TiNi2Ir [P4/mmm]
functional: ML-r²SCAN
shear modulus G: 124 GPa

C4H10Cl4O2Ti [Cc]
functional: ML-r²SCAN+rVV10
shear modulus G: 6 GPa

RaTePtSe4O2 [P-1]
functional: ML-r²SCAN
shear modulus G: 13 GPa

SrIr2AlSb [P4/nmm]
functional: ML-r²SCAN
shear modulus G: 44 GPa

MgAl2Cu2Si5As10 [C2]
functional: ML-r²SCAN
shear modulus G: 44 GPa

NbNiMo2O6 [C2221]
functional: ML-r²SCAN+U
shear modulus G: 71 GPa

BaCu4Nb5O15 [P4/mmm]
functional: ML-r²SCAN
shear modulus G: 88 GPa

Bi4N2S [R-3m]
functional: ML-r²SCAN+rVV10
shear modulus G: 24 GPa

La2Ga2Ge [Cmcm]
functional: ML-r²SCAN
shear modulus G: 47 GPa

PdIrVO6 [P-31c]
functional: ML-r²SCAN
shear modulus G: 82 GPa

La6PN4 [Cmcm]
functional: ML-r²SCAN
shear modulus G: 47 GPa

TiMn2AlB8 [Cmmm]
functional: ML-r²SCAN
shear modulus G: 184 GPa

ZrOSe [P4/nmm]
functional: ML-r²SCAN+rVV10
shear modulus G: 77 GPa

YV3 [Pm-3m]
functional: ML-r²SCAN
shear modulus G: 35 GPa

MnPd2Pt5 [I4/mmm]
functional: ML-r²SCAN
shear modulus G: 77 GPa

AgCd2InS4 [I-42m]
functional: ML-r²SCAN
shear modulus G: 16 GPa